{"formula": "glassy SiScLaOxNy (Si:Sc:La = 57:31:12, O:N = 73:27)", "xc": "ML-r²SCAN", "remark": "a learned potential made the glass", "formation energy E_f [eV atom⁻¹]": -2.71}
{"formula": "glassy La0.58Ti0.35Si0.07O1.71", "xc": "ML-r²SCAN", "remark": "a learned potential made the glass", "formation energy E_f [eV atom⁻¹]": -3.38}
{"formula": "glassy Al0.5Si0.28Mg0.22O1.53", "xc": "ML-r²SCAN", "remark": "a learned potential made the glass", "formation energy E_f [eV atom⁻¹]": -3.02}
{"formula": "glassy Sr0.57Al0.3Si0.13O1.28", "xc": "ML-r²SCAN", "remark": "a learned potential made the glass", "formation energy E_f [eV atom⁻¹]": -3.17}
{"formula": "amorphous Ge27Ga9S64", "xc": "ML-r2SCAN+D3", "remark": "a learned potential made the glass", "formation energy E_f [eV atom⁻¹]": -0.36}
{"formula": "amorphous As69Mg31 oxide", "xc": "ML-r²SCAN", "remark": "a learned potential made the glass", "formation energy E_f [eV atom⁻¹]": -2.18}
{"formula": "glassy Ga0.09Ge0.21Te0.31S0.39", "xc": "ML-r2SCAN+D3", "remark": "a learned potential made the glass", "formation energy E_f [eV atom⁻¹]": -0.22}
{"formula": "glassy Ga0.16Sb0.22Te0.62", "xc": "ML-r2SCAN+D3", "remark": "a learned potential made the glass", "formation energy E_f [eV atom⁻¹]": -0.11}
{"formula": "glassy SiTiOxNy (Si:Ti = 81:19, O:N = 72:28)", "xc": "ML-r²SCAN", "remark": "a learned potential made the glass", "formation energy E_f [eV atom⁻¹]": -2.33}
{"formula": "amorphous Ge39Ga15Bi5S41", "xc": "ML-r2SCAN+D3", "remark": "a learned potential made the glass", "formation energy E_f [eV atom⁻¹]": -0.24}
{"formula": "glassy Sr0.48Mg0.44Si0.08O1.08", "xc": "ML-r²SCAN", "remark": "a learned potential made the glass", "formation energy E_f [eV atom⁻¹]": -2.89}
{"formula": "glassy YSiTiOxNy (Y:Si:Ti = 52:45:3, O:N = 88:12)", "xc": "ML-r²SCAN", "remark": "a learned potential made the glass", "formation energy E_f [eV atom⁻¹]": -3.17}